Ni$_{4}$Co$_{9}$Nb$_{2}$B$_{9}$ in Cmcm by ML-r2SCAN meta-GGA -> shear modulus 147 GPa
Co$_{4}$Nb$_{5}$P$_{4}$ in I4/m by ML-r2SCAN meta-GGA -> plasma frequency 2.16 eV
crystalline Ta$_{3}$SbN$_{4}$ electrode on a-Al$_{2}$O$_{3}$, with 4.5 interfacial O atoms per nm² by ML-r2SCAN meta-GGA (remark: a learned potential made the glass) -> unrelaxed work of separation 3.36 J/m²
Al$_{29}$C$_{62}$N$_{9}$ glass (density 2.835 g/cm³) by ML-r2SCAN+rVV10 (remark: a learned potential made the glass) -> formation energy 0.16 eV/atom
film of Ru(0001) on rutile-structured MgF$_{2}$(101) by ML-r2SCAN+rVV10 with HSE06 band edges -> electron barrier 3.40 eV
KTaO3/Sr0.5Pb0.5HfO3 on KTaO3(001) by an ML model of a dielectric-dependent hybrid + spin-orbit coupling (remark: this method failed a lab check) -> hole barrier from the first layer into the second -0.96 eV
In2SiS3 in P-1 by ML-r2SCAN+rVV10 -> mean linear thermal expansion at 300 K 22.9 ppm/K
fcc copper, nickel dissolved at low concentration by ML-r2SCAN meta-GGA -> heat of solution from its element 0.08 eV
Na5Sr2Ni2O2F9 in Cmcm by ML-r2SCAN meta-GGA -> formation energy -2.88 eV per atom
AlK$_{3}$Sb$_{2}$ in Ibam by ML-DD-r2SCANH with spin-orbit coupling -> estimated band gap 1.78 eV
69.5Ta$_{2}$O$_{5}$·30.5TiO$_{2}$ glass by ML-r2SCAN with HSE06's shift (remark: a learned potential made the glass; this method failed a lab check) -> estimated Tauc gap 4.45 eV
Cmcm TiSi2(010) on Pm-3m KMgF3(110), fit 2 by ML-r2SCAN+rVV10 with HSE06 band edges (remark: this method failed a lab check) -> electron barrier 2.34 eV
50.3SiO$_{2}$·35.4MgO·14.3Al$_{2}$O$_{3}$ glass by ML-r2SCAN meta-GGA (remark: a learned potential made the glass) -> formation energy -2.97 eV/atom
SrBaH$_{3}$Br in P3m1, (0001) face by ML-r2SCAN meta-GGA -> ionization energy 5.56 eV
monolayer HfS2 on Ca2N by ML-r2SCAN+rVV10 -> unrelaxed work of separation 2.13 J/m²
Ti$_{2}$AlAgO$_{6}$ in Pnma by ML-r2SCAN meta-GGA -> electronic permittivity 5.08
CdAg$_{2}$SiSe$_{2}$S$_{2}$ in C2, N$_{S}$ by an ML model of the study of a defect (r2SCAN, against HSE06's band edges) (remark: further charges may be stable) -> defect's formation energy in mid-gap, under the growth that favours it 2.68 eV
36.2Al$_{2}$O$_{3}$·42.5HfO$_{2}$·21.3Ta$_{2}$O$_{5}$ glass by ML-r2SCAN+rVV10 (remark: a learned potential made the glass) -> density 6.65 g/cm³
In$_{5}$FeSc in P4/mmm, (001) face by ML-r2SCAN meta-GGA -> work function 4.09 eV
Co$_{9}$Fe$_{8}$Y$_{2}$ in P6/mmm by ML-r2SCAN meta-GGA -> formation energy -0.08 eV per atom
RhInMgO$_{4}$ in P4$_{1}$22, V$_{Rh}$ by ML-r2SCAN with HSE06 band edges (remark: further charges may be stable) -> transition level above valence band (+1/0) 0.48 eV
β-AlGaO3/β-AlIn0.25Ga0.75O3 on β-AlGaO3(−201) by an ML model of a dielectric-dependent hybrid + spin-orbit coupling (remark: this method failed a lab check) -> electron barrier from the first layer into the second -0.27 eV
Ir$_{7}$CuAs$_{2}$ in I4/mmm, (001) face by ML-RPBE -> adsorption energy of CO by RPBE -1.13 eV
MnTl$_{2}$Br$_{4}$ in I4/mmm, (116) face by ML-r2SCAN+rVV10 -> surface energy 0.26 J/m²